crystal, method, remark, conduction-band edge of the second layer above that of the first layer [eV]
Cd0.0625Mg0.9375S–CdS0.75Se0.25 heterointerface on a (001) ZnS0.25Te0.75 substrate, ML-HSE06 with spin–orbit coupling, this method failed a lab check, -1.33